To the reader: each result here is what a machine-learned model estimates the named functional would give, not a calculation or measurement. Some random noise has been added.

The entry for Sn on a host lattice site at the interface of Si(001) with an overlayer of TiAl3 (D022) (remark: an idealized interface) records the estimated r2SCAN best-site segregation energy as about -0.4 eV.
System: silicon containing Se occupying one Si site and interstitial Co as nearest neighbours; functional: estimated HSE06; binding energy (neutral pair relative to its separate neutral parts, positive if bound): 1.0 eV.
Estimated r2SCAN puts the segregation energy (minimum dopant energy over interface sites minus its energy within the semiconductor) for the Mn interstitial sitting between the Pb film and the Si(110) surface (remark: an idealized interface) at -1.3 eV.
The estimated HSE06 number for the neutral-state binding energy of W occupying one Si site and one Re atom in place of a host Si atom on neighbouring sites in SiGe, ordered as zinc blende (the real alloy is random) is 0.7 eV.
What does estimated HSE06 give for the pair binding energy (energy of the isolated neutral defects minus that of the neutral pair) of the nearest-neighbour configuration of Li occupying one Si site and the B_Si substitutional defect in SiGe, ordered as zinc blende (the real alloy is random)? 0.8 eV.
What does estimated r2SCAN give for the minimum segregation energy (interface minus semiconductor interior, at the most favourable site) of the In_Si substitutional defect sitting between the TiCu2Al film and the Si(111) surface (remark: an idealized interface)? -1.36 eV.
Turning to Zr at an interstitial site at the Si(001) face beneath a layer of Sc3Si5 (remark: an idealized interface), the estimated r2SCAN segregation energy (minimum dopant energy over interface sites minus its energy within the semiconductor) amounts to -1.80 eV.
Property: work of separation after relaxation; system: the Ta(110)-on-orthorhombic perovskite-type YAlO3(100) interface carrying 2.6 atoms of F per square nanometre (remark: not checked against measurements); estimated r2SCAN value: 1.6 J/m2.
Entry for the nearest-neighbour configuration of one Ag atom in an interstitial position and interstitial H in SiC (P63mc) (remark: all defects neutral): estimated HSE06 pair binding energy = 2.21 eV.
In this work, the interface segregation energy (lowest-energy interface site minus semiconductor bulk site) for Sc at an interstitial site placed at the amorphous B0.9Hf0.1O1.55-on-Si(001) interface (remark: an idealized interface; a learned potential made the glass) at the estimated r2SCAN level is -3.0 eV.
Checked the estimated r2SCAN relaxed film-substrate work of separation for Ta-ended ε-Fe2N-type Ta2N(0001) coated with Au(111), with an amount of Cl equivalent to 1.00 ML at the boundary (remark: not checked against measurements) and got 0.1 J/m2.
For a system consisting of the Sn(100)-on-RuSi(110) (caesium chloride structure) interface carrying C at 5.6 atoms per nm² (remark: this method has passed no lab check, and failed one on pairs that react), the estimated r2SCAN+rVV10 work of separation is about 1.4 J/m².
